Rough figures, taken from calculations and perturbed at random

compound	symmetry	case	functional	result
HfO2	Pca21	F on O's site next to Ti on Hf's site	approximate HSE06 hybrid DFT	transition level below conduction band (0/-1) 1.08 eV
MgO	Fm-3m	F on O's site next to Sc on Mg's site	approximate HSE06 hybrid DFT	transition level above valence band (+2/+1) 5.57 eV
InGaZnO4	P2/m	W on In's site next to a vacancy of In, an ordered alloy	approximate HSE06 hybrid DFT	transition level above valence band (+2/+1) 0.13 eV
β-silicon nitride	-	Mg substitutional on Si complexed with an O substitutional on N (MgSi–ON)	approximate HSE06 hybrid DFT	transition level below conduction band (0/-1) 5.75 eV